Machine-learning estimates, not calculations

Within surrogate r2SCAN+rVV10, rhombohedral B₁₃C₂(0001) grown on orthorhombic SiS₂(100) (remark: this method failed a lab check: work of separation) is found to have a work of interfacial separation of 1.17 J m-2.

cubic ZrMo₂(111) grown on cubic CaTe(100) was studied in surrogate r2SCAN+rVV10 (remark: this method failed a lab check: work of separation), where its work of interfacial separation equals 1.55 J m-2.

rhombohedral NiS(022̄1) grown on cubic Mo₃Si(110) was studied in surrogate r2SCAN+rVV10, where its work of interfacial separation equals 3.64 J m-2.

Within surrogate r2SCAN+rVV10, P63/mmc Al5C3N(0001) on P-3m1 Er2O2Se(0001) is found to have a work of interfacial separation of 1.07 J m-2.

hexagonal Ti₂AlC(0001) grown on tetragonal Pt₂Si(100) was studied in surrogate r2SCAN+rVV10, where its work of interfacial separation equals 4.68 J m-2.

Within surrogate r2SCAN+rVV10, orthorhombic Ag₃Sn(100) grown on CsCl-type ErMg(111) is found to have a work of interfacial separation of 2.32 J m-2.

I-4 Zr3Te(100) on R32 Ni3S2(10-11) was studied in surrogate r2SCAN+rVV10, where its work of interfacial separation equals 2.82 J m-2.

orthorhombic InGaN₂(110) [wurtzite (10-10)] grown on orthorhombic AlInN₂(110) [wurtzite (10-10)] was studied in surrogate r2SCAN+rVV10, where its work of interfacial separation equals 3.83 J m-2.